Q: What does ML-G0W0 with spin-orbit coupling give for LiVP2Se6 (space group C2)?
A: The estimated electronic band gap is 1.39 eV.

Q: What does ML-DFT-HSE06 give for K2RbNa3Tl6Cl12 (space group P2/m)?
A: The estimated electronic band gap is 4.00 eV.

Task: estimate the ML-DFT-HSE06 result for Ba4Nb14S23 (space group Cmmm).
Answer: estimated electronic band gap 0.00 eV

Q: What does ML-DFT-HSE06 give for Na3BiI3Cl3 (space group P-1)?
A: The estimated electronic band gap is 3.66 eV.

Task: estimate the ML-DFT-HSE06 result for Fr2K2OI2 (space group I4/mmm).
Answer: estimated electronic band gap 2.25 eV

Q: What does ML-DFT-HSE06 give for NaPbAlF6 (space group P312)?
A: The estimated electronic band gap is 6.58 eV.

Q: What does ML-DFT-HSE06 give for Nb2NiSe4 (space group Pnnm)?
A: The estimated electronic band gap is 0.10 eV.

Task: estimate the ML-DFT-HSE06 result for LiHgPaF8 (space group Pmmm).
Answer: estimated electronic band gap 5.13 eV

Task: estimate the ML-DFT-HSE06 result for Be4Ga2Si7SnO23 (space group P21/m).
Answer: estimated electronic band gap 5.93 eV

Task: estimate the ML-DFT-HSE06 result for C18H12Fe2NiO4 (space group C2/m).
Answer: estimated electronic band gap 3.57 eV

Task: estimate the ML-GW (G0W0@HSE06) result for CaCr2TeO9 (space group Cmc21).
Answer: estimated electronic band gap 4.46 eV

Q: What does ML-DFT-HSE06 give for Ca2Hf2Si (space group C2/c)?
A: The estimated electronic band gap is 0.00 eV.

Task: estimate the ML-DFT-HSE06 result for NaLi2HfInCl8 (space group Cm).
Answer: estimated electronic band gap 4.03 eV

Q: What does ML-DFT-HSE06 give for ZrN2Br2 (space group C2/m)?
A: The estimated electronic band gap is 3.35 eV.

Task: estimate the ML-DFT-HSE06 result for CaCo2F6 (space group P-31m).
Answer: estimated electronic band gap 5.05 eV

Q: What does ML-DFT-HSE06 give for S12H12Br6N6Re (space group P-1)?
A: The estimated electronic band gap is 2.46 eV.

Q: What does ML-GW (G0W0@r2SCAN) give for La3WN5 (space group Cmc21)?
A: The estimated electronic band gap is 2.43 eV.

Q: What does ML-DFT-HSE06 give for Te8H7N3O2 (space group P21/c)?
A: The estimated electronic band gap is 0.83 eV.

Q: What does ML-DFT-HSE06 give for La9CeYLu3PaO24 (space group P1)?
A: The estimated electronic band gap is 4.01 eV.

Task: estimate the ML-DFT-HSE06 result for NaGa5O8 (space group Fddd).
Answer: estimated electronic band gap 4.22 eV

Task: estimate the ML-DFT-HSE06 result for Ca6GeS8 (space group Fm-3m).
Answer: estimated electronic band gap 1.47 eV

Task: estimate the ML-DFT-HSE06 result for Sr2ZnTaO6 (space group I4/m).
Answer: estimated electronic band gap 0.00 eV

Task: estimate the ML-DFT-HSE06 result for Cr2Te2O7 (space group C2/c).
Answer: estimated electronic band gap 3.15 eV

Task: estimate the ML-DFT-HSE06 result for Mg2GaSbTe2 (space group Cmc21).
Answer: estimated electronic band gap 1.90 eV